* NiCrRhO4 (space group Imma): ML-r2SCAN distance to the next conduction band of its spin 0.07 eV
* Ni<sub>3</sub>Co<sub>7</sub> (space group No. 47): ML-r2SCAN states at the Fermi level 0.79 per eV per atom